ML estimates for materials that may not exist (not calculations)

We ran ML-DFT (r2SCAN) on H2ILiO3S in #29 and found that its hole effective mass is 2.60 m_0. When Cu3LaS2Se2Tl2 in #166 (at 300 K) is calculated with ML-r2SCAN+rVV10, the lattice thermal conductivity κl in the absence of isotopic disorder is 0.54 W/m·K. When BL TaMoSe4 is calculated with ML-r2SCAN+rVV10 (remark: this method failed a lab check), the work of separation W_sep is 0.368 J/m². We ran ML-r2SCAN+rVV10 on GaSb3Te4Y8 in #166 and found that its bulk modulus K is 63 GPa.